Task: estimate the ML-r²SCAN result for KNiAu3(CN)6 (space group P312, no. 149).
Answer: glass limit of κ_lat 0.521 W/mK

Task: estimate the ML-r²SCAN result for Hf5NbRh4 (space group P4/mmm, no. 123).
Answer: interband imaginary permittivity ε″ at 0.75 eV 55

Q: What does ML-r²SCAN give for MnPd9Sb2 (space group Pm-3m, no. 221)?
A: The wavelength at the reflectance minimum is 592 nm.

Q: What does ML-r²SCAN give for ZnNiSi (space group C2, no. 5) (at 300 K)?
A: The median phonon scattering time for heat-carrying modes is 7.8 ps.

Q: What does ML-r²SCAN shifted to the HSE06 gap give for TlMg5Cd2InSe8 (space group P2/m, no. 10)?
A: The estimated energy difference ΔE (absorption onset minus band gap) is 0.643 eV.

Task: estimate the ML-r²SCAN result for Nb2Mg5Si (space group Pbam, no. 55).
Answer: theoretical density 3.76 g/cm3

Q: What does ML-r²SCAN+rVV10 give for the Ta2C(01−11)/Ni(001) interface (remark: this method failed a lab check)?
A: The wetting angle θ is 55 °.

Task: estimate the ML-r²SCAN with HSE06 band edges result for N on O's site in Ba2Mg(BO3)2 (space group R-3m) (in the growth that favours it most) (remark: further charges may be stable).
Answer: defect formation energy at the valence band maximum (q = -1) 4.93 eV